Neural-network predictions for known or invented materials (not first-principles results):

A dilute Mn impurity in fcc Pt was studied in ML-r2SCAN, where its solution energy relative to the elemental solute equals -2.15 eV.
EuInAs [P4/nmm, no. 129] was studied in ML-r2SCAN+rVV10, where its formation enthalpy equals -0.98 eV per atom.
Within ML-r2SCAN, the Cu–Co antisite pair in In2Co3Cu9 [C2/m, no. 12] (charge: 0) is found to have an antisite pair formation energy (nearby sites) of -0.14 eV.
the As(0001)/ML SnS2 contact was studied in ML-r2SCAN+rVV10 with HSE06 band edges (remark: this method failed a lab check), where its electron injection barrier equals 0.21 eV.
Within ML-r2SCAN+rVV10, Sn(100) on rock salt-structured TaC(001) (remark: this method failed a lab check) is found to have a work of separation of 1.19 J m-2.
a-TeO2-La2O3-Bi2O3-WO3 (13.2 mol% Bi2O3, 12.6 mol% La2O3 and 10.1 mol% WO3, balance TeO2) was studied in ML-r2SCAN+rVV10 (remark: a learned potential made the glass), where its mass per unit volume equals 6.31 g/cm³.
Within ML-r2SCAN, the RuAuO2 (0001) surface [R-3m, no. 166] is found to have a r2SCAN-calculated hydrogen adsorption energy ΔE_H of -0.96 eV.
SrAgAu4 [F-43m, no. 216] was studied in ML-r2SCAN, where its electron-phonon resistivity at 300 K equals 22.5 μΩ·cm.
Within ML-r2SCAN, LaZr6FeNi2Sb4 [P-3m1] is found to have an estimated band gap Eg of 0.00 eV.
the GeSn (Sn content 6.25%)/MgSTe (Te content 6.25%) interface, pseudomorphic on InP(001) was studied in ML-HSE06 with spin–orbit coupling (remark: this method failed a lab check), where its barrier height for holes going from the first layer to the second layer equals 2.26 eV.
amorphous Sn66Sb20W14 oxide was studied in ML-r2SCAN+rVV10 (remark: a learned potential made the glass), where its energy of formation from the elements equals -1.75 eV per atom.
Within ML-r2SCAN, amorphous SiO2/HfO2 with an oxide layer of 75% Ba and 25% Ti (remark: a learned potential made the glass; this method failed a lab check; the HfO2 is largely crystalline) is found to have a Vth change of -1.120 V.
Within ML-r2SCAN+rVV10, the Al(100)/ML MoSSe (S side down) contact is found to have an unrelaxed work of separation W_sep of 0.49 J m-2.
ScHfInO [P4mm, no. 99] was studied in ML-r2SCAN, where its estimated band gap Eg equals 0.00 eV.
Within ML-r2SCAN+rVV10, TeH4C2SeN6 [C2/c] is found to have a formation enthalpy of 0.12 eV per atom.
Within ML-RPBE, the SnLi3Sc4 (10-11) surface [R3, no. 146] is found to have a CH3 adsorption energy (RPBE) of 0.01 eV.